{"compound": "tetragonal Zn3Cd3InGaAu", "space_group": "P4/mmm, #123", "method": "ML-r²SCAN", "energy of the lowest plasmon mode [eV]": 10.6}
{"compound": "Ho2O3(110) with a cubic LaAlO3(110) overlayer", "method": "ML-r2SCAN+rVV10", "interface dipole (ID) [eV]": 1.52}
{"compound": "orthorhombic Y5Sc5Sn6(0 0 1) slab", "space_group": "Amm2, #38", "method": "ML-r²SCAN", "direction-averaged surface stress (tensile positive) [N/m]": 0.63}
{"compound": "orthorhombic AgMnCeS4", "space_group": "Cmmm, #65", "method": "ML-r²SCAN", "average speed of sound [km/s]": 2.45}
{"compound": "HfCoH3", "space_group": "Cmcm", "method": "ML-r²SCAN", "Poisson's ratio σ": 0.271}
{"compound": "CaTa2Ni4", "space_group": "I4/mmm", "method": "ML-r²SCAN", "maximum local magnetic moment [μ_B]": 0.227}
{"compound": "monoclinic KCaVSe4", "space_group": "P2_1/m, #11", "method": "ML-HSE", "predicted fundamental gap including spin–orbit effects [eV]": 1.74}
{"compound": "tetragonal Ca2Pd3AuGa4", "space_group": "P-4m2, #115", "method": "ML-r²SCAN", "D(EF) with spin-orbit interaction [per eV per atom]": 0.463}
{"compound": "tetragonal AgBi4Br13", "space_group": "I-4, #82", "method": "ML-r2SCAN shifted to the HSE06 gap + spin-orbit coupling", "α_direct at λ = 589 nm [per μm]": 0.0}
{"compound": "rhombohedral Tl2GeTe3O12", "space_group": "R-3m, #166", "method": "ML-r2SCAN + spin-orbit coupling", "conduction-band spin splitting [meV]": 0.0}
{"compound": "triclinic Cs7RbLa4In4O16", "space_group": "P-1, #2", "method": "ML-HSE", "predicted minimum direct band gap [eV]": 3.94}
{"compound": "hexagonal Eu6Y9Bi2Pd", "space_group": "P6mm, #183", "method": "ML-r2SCAN+rVV10", "C13 [GPa]": 22}
{"compound": "Mg5ScZnMoN7", "space_group": "Pc", "method": "ML-r²SCAN", "vibrational free energy F_vib at T = 50 K [meV per atom]": 74.4}
{"compound": "triclinic Rb2VO2(AsO4)", "space_group": "P-1, #2", "method": "ML-r²SCAN", "C13 [GPa]": 18}
{"compound": "Li3Sc3ZrS8", "space_group": "R-3m", "method": "ML-r²SCAN", "predicted smallest same-k valence-to-conduction gap with SOC [eV]": 1.61}
{"compound": "Hf2S(0001) with a HfN(100) overlayer", "method": "ML-r2SCAN+rVV10", "work function of HfN minus that of Hf2S [eV]": -2.41}
{"compound": "cubic Gd3As5O12", "space_group": "I-43m, #217", "method": "ML-r2SCAN shifted to the HSE06 gap", "Abbe coefficient": 29.9}
{"compound": "rhombohedral RhPd2ScIn4", "space_group": "R-3m, #166", "method": "ML-r²SCAN", "lowest bare plasma energy over all polarisations [eV]": 4.03}
{"compound": "SrAg4Mg6", "space_group": "I-42m", "method": "ML-r²SCAN", "⟨ε2^inter⟩ (800–2500 nm)": 47.3}
{"compound": "monoclinic Ti47VGe47B", "space_group": "Pm, #6", "method": "ML-r²SCAN", "C33 [GPa]": 234}
{"compound": "orthorhombic BiTh3Te2", "space_group": "Imma, #74", "method": "ML-r2SCAN+rVV10", "plasmonic FOM (−Re ε/Im ε) at 633 nm": 0.00}
{"compound": "orthorhombic BaSr2In2N4", "space_group": "Pnna, #52", "method": "ML-r²SCAN", "density ρ [g cm⁻³]": 5.84}
{"compound": "triclinic BaSrCaTeO6", "space_group": "P-1, #2", "method": "ML-r²SCAN", "predicted logarithmic volume derivative of the minimum direct bandgap [eV]": -7.99}
{"compound": "monoclinic ZnH3SI3", "space_group": "Pm, #6", "method": "ML-r2SCAN+rVV10", "predicted minimum direct band gap [eV]": 3.16}